Machine-learning estimates, not calculations

| Crystal | Theory | Remark | Interfacial work of separation [J/m²] |
|---|---|---|---|
| film of tetragonal HfH2(112) on cubic TiNiSn(110) | ML-predicted r2SCAN+rVV10 | this method failed a lab check: work of separation | 2.55 |
| film of cubic ScSe(100) on cubic LaZn(111) | ML-predicted r2SCAN+rVV10 | - | 1.05 |
| film of bcc Na(111) on hexagonal Ta3AlC2(0001) | ML-predicted r2SCAN+rVV10 | - | 1.4 |
| film of rhombohedral HgIn(01-12) on tetragonal CuAl2(211) | ML-predicted r2SCAN+rVV10 | - | 1.5 |
| film of hexagonal CrSi2(10-10) on cubic BP(110) | ML-predicted r2SCAN+rVV10 | - | 2.9 |
| film of fcc Pd(100) on orthorhombic ScGe(111) | ML-predicted r2SCAN+rVV10 | - | 3.86 |
| film of tetragonal Pt3Ge(101) on Cu3Au-type PaIr3(100) | ML-predicted r2SCAN+rVV10 | - | 3.83 |
| Pmmn RuB2(100) on R-3m SrCN2(01-12) | ML-predicted r2SCAN+rVV10 | this method failed a lab check: work of separation | 1.06 |
| film of rhombohedral Ti8C5(01-15) on hexagonal Co(10-10) | ML-predicted r2SCAN+rVV10 | - | 3.14 |
| film of MoSi2-type TaNi2(110) on antifluorite Na2O(110) | ML-predicted r2SCAN+rVV10 | this method failed a lab check: work of separation | 2.18 |
| film of bcc Li(110) on orthorhombic Al4CO4(010) | ML-predicted r2SCAN+rVV10 | this method failed a lab check: work of separation | 1.14 |
| film of orthorhombic Ag3Sn(100) on orthorhombic BaAg2(011) | ML-predicted r2SCAN+rVV10 | - | 1.31 |
| film of cubic V3Sb(110) on fcc Pd(111) | ML-predicted r2SCAN+rVV10 | - | 5.24 |
| film of cubic Ir(100) on monoclinic Ta2O5(110) | ML-predicted r2SCAN+rVV10 | this method failed a lab check: work of separation | 1.43 |
| film of rhombohedral AgScO2(0001) on mullite-type Bi2Al4O9(100) | ML-predicted r2SCAN+rVV10 | - | 1.55 |
| film of orthorhombic PtSi(101) on fcc Ni(111) | ML-predicted r2SCAN+rVV10 | - | 3.68 |
| P-6m2 MoP(10-10) on R-3c AlF3(01-12) | ML-predicted r2SCAN+rVV10 | this method failed a lab check: work of separation | 0.28 |
| Zr(0001)/MoSi2(101) stack | ML-predicted r2SCAN+rVV10 | this method has passed no lab check, and failed one on pairs that react | 4.16 |
| F-43m InSb(100) on I4/mmm Ba2ZrO4(001) | ML-predicted r2SCAN+rVV10 | - | 0.59 |
| Pm-3m Cu3Au(111) on P63/m LaBr3(10-10) | ML-predicted r2SCAN+rVV10 | this method failed a lab check: work of separation | 0.44 |
| film of fcc Pt(111) on hexagonal NiSb(0001) | ML-predicted r2SCAN+rVV10 | - | 3.85 |
| film of rhombohedral B(11-20) on monoclinic MgWO4(110) | ML-predicted r2SCAN+rVV10 | - | 2.48 |
| Zr(0001)/rutile-structured TiO2(110) stack | ML-predicted r2SCAN+rVV10 | this method failed a lab check: a work of adhesion's change between two substrates | 3.33 |
| film of fcc Rh(111) on rhombohedral MgPdF6(01-12) | ML-predicted r2SCAN+rVV10 | this method failed a lab check: work of separation | 2.23 |
| Fm-3m La(110) on P6/mmm BaAg5(0001) | ML-predicted r2SCAN+rVV10 | - | 2.13 |
| film of orthorhombic Co2Si(100) on MAX-phase Ti2AlN(0001) | ML-predicted r2SCAN+rVV10 | - | 5.41 |
| film of Heusler Co2FeSi(111) on zinc-blende BeTe(110) | ML-predicted r2SCAN+rVV10 | this method failed a lab check: work of separation | 1.92 |
| film of tetragonal TiGa3(101) on hexagonal WS2(0001) | ML-predicted r2SCAN+rVV10 | this method failed a lab check: work of separation | 0.47 |
| film of 4H-CdBr2(0001) [4H polytype] on hexagonal InN(0001)A | ML-predicted r2SCAN+rVV10 | - | 0.71 |
| film of cubic LiCl(100) on hexagonal MgTe(10-10) | ML-predicted r2SCAN+rVV10 | - | 0.32 |
| film of cubic TmAu(100) on 1T-PtTe2(0001) | ML-predicted r2SCAN+rVV10 | - | 2.14 |
| F-43m GaAs(110) on P4/nmm CaHBr(001) | ML-predicted r2SCAN+rVV10 | - | 0.22 |